Estimates for ideal, clean interfaces

P21/c MoO2(10-1) on P63mc AlN(11-20)
functional: ML-r2SCAN+rVV10
remark: this method failed a lab check: work of separation
interfacial work of separation: 1.91 J/m^2

CoSn (20-21)/Nb2AlC (0001) junction
functional: ML-r2SCAN+rVV10
interfacial work of separation: 4.12 J/m^2

In (001)/Ag2ZnSnS4 (001) junction
functional: ML-r2SCAN+rVV10
remark: this method failed a lab check: work of separation
interfacial work of separation: 0.97 J/m^2

YbHg (110)/InGaSb2 (100) [zincblende (110)] junction
functional: ML-r2SCAN+rVV10
remark: this method failed a lab check: work of separation
interfacial work of separation: 1.51 J/m^2

Nb2GaC (10-10)/Ta3S2 (010) junction
functional: ML-r2SCAN+rVV10
interfacial work of separation: 1.2 J/m^2

Ge (111)/cubic CdS (111)A junction
functional: ML-r2SCAN+rVV10
interfacial work of separation: 1.23 J/m^2

Im-3m Fe(100) on P63/mmc Ti2AlN(0001)
functional: ML-r2SCAN+rVV10
interfacial work of separation: 4.62 J/m^2

TaAs (101)/LiZn (110) junction
functional: ML-r2SCAN+rVV10
interfacial work of separation: 2.28 J/m^2